Properties predicted by machine learning:

ML-LDA predicts that the Pt4Ag7 (010) surface (Cm) has an E_vac − EF of 5.06 eV.